Estimated by a model fitted to DFT

ML-HSE06 run on zinc-blende GaAs (F-43m), 1NN complex of O occupying one As site with one N atom in an interstitial position (remark: shallow levels aren't counted) finished: position of the +1/0 level above the VBM = 0.02 eV
ML-estimated HSE06 run on monoclinic ZrO2, nearest-neighbor pair of Fe in place of one Zr atom and Cl on the O site (remark: shallow levels aren't counted) finished: +1/0 thermodynamic level (from VBM) = 1.11 eV
ML-HSE06 run on hexagonal BN, Zr substituting for B beside P replacing a N atom (remark: shallow levels aren't counted) finished: thermodynamic +3/+1 level above the valence band = 0.3 eV
estimated HSE06 run on wurtzite AlN (P63mc), complex of a chromium interstitial and a lithium interstitial (remark: shallow levels aren't counted) finished: transition level above valence band (+1/0) = 4.72 eV
surrogate HSE06 run on alpha-Al2O3, nearest-neighbour configuration of Sn on the Al sublattice and B on the Al sublattice (remark: shallow levels aren't counted) finished: (+2/+1) level measured from the valence band maximum = 0.39 eV
estimated HSE06 run on β-Ga2O3 (C2/m), substitutional molybdenum on the gallium sublattice paired with substitutional zinc on the gallium sublattice (remark: shallow levels aren't counted) finished: position of the 0/-1 level above the VBM = 3.6 eV
ML-HSE06 run on zinc-blende InP, Ga on P's site next to Hf on In's site (remark: shallow levels aren't counted) finished: thermodynamic +1/0 level above the valence band = 0.51 eV
ML-estimated HSE06 run on zinc-blende GaP (F-43m), nearest-neighbor pair of an Y atom occupying a Ga site and O substituting for P (remark: shallow levels aren't counted) finished: +1/0 level relative to the VBM = 1.32 eV
surrogate HSE06 run on monoclinic HfO2, nearest-neighbor pair of tantalum substituting for hafnium and copper replacing a hafnium atom (remark: shallow levels aren't counted) finished: E(-1/-2) − E_VBM = 2.88 eV
surrogate HSE06 run on 2H-WS2 (P63/mmc), As_S-V_S complex (remark: shallow levels aren't counted) finished: transition level above valence band (-1/-2) = 1.33 eV
surrogate HSE06 run on wurtzite GaN, S_N-Cr_i pair (remark: shallow levels aren't counted) finished: transition level for +3/+2 relative to the VBM = 1.09 eV
ML-HSE06 run on bixbyite In2O3, Nb_In-S_O complex (remark: shallow levels aren't counted) finished: +4/+2 thermodynamic level (from VBM) = 1.01 eV